- Si0.0625Ge0.9375–Si0.25Ge0.75 heterointerface, pseudomorphic on ZnSe(001): ML-HSE06 with spin–orbit coupling (remark: this method failed a lab check) E_c(second layer) - E_c(first layer) -0.01 eV
- HfTi3Pd3Au4 [#87]: ML-DFT-r2SCAN formation energy per atom -0.57 eV/atom
- YCu3Sc2S6 [#146]: ML-r2SCAN+rVV10 (remark: without LO-TO splitting) top zone-centre optical mode 359 cm⁻¹
- MgNbS3F [#11]: ML-DFT-r2SCAN CBM effective mass 0.97 mₑ
- In0.875Al0.125As0.8125P0.1875/In0.3125Ga0.6875As on Cd0.375Mg0.625S0.125Se0.6875Te0.1875(001): ML-HSE06 with spin–orbit coupling (remark: this method failed a lab check) E_c(second layer) - E_c(first layer) -0.11 eV
- Se-Ga-Sb glass (5 at.% Ga and 3 at.% Sb, balance Se): ML-r2SCAN+D3 (remark: a learned potential made the glass) formation energy 0.01 eV/atom
- Sn2Rh2In [Immm]: ML-DFT-r2SCAN Drude plasma frequency 5.13 eV
- S-Ge-Sb glass (18 at.% Ge and 7 at.% Sb, balance S): ML-r2SCAN+D3 (remark: a learned potential made the glass) formation energy -0.15 eV/atom
- NaGdTaNbO7 [#74]: ML-r2SCAN+U bulk modulus 164 GPa
- C13H17NO3 [P-1]: ML-r2SCAN+rVV10 m_h* 10.2 mₑ
- Ac6O7Te2 [Cmm2], (221) surface: ML-DFT-r2SCAN DFT-r2SCAN adsorption energy of atomic chlorine -1.84 eV
- tantalum hafnium silicon oxide glass (Ta0.4Hf0.31Si0.29O2.2): ML-r2SCAN+rVV10 (remark: a learned potential made the glass) formation energy -3.19 eV/atom